ML-DFT-r2SCAN predicts that Mn7Fe8Si4Ge3 (P4/mmm) has a magnetic moment of 1.348 μB per atom.
ML-DFT-r2SCAN predicts that NiPdAuSi (Fmmm, orthorhombic) has a magnetic moment of 0.000 μB per atom.
ML-DFT-r2SCAN gives CoSi2Ge (P42/mnm, tetragonal) a magnetic moment of 0.000 μB per atom.
ML-r2SCAN+rVV10 gives NaVCl4 (P-1, triclinic) a magnetic moment of 0.061 μB per atom.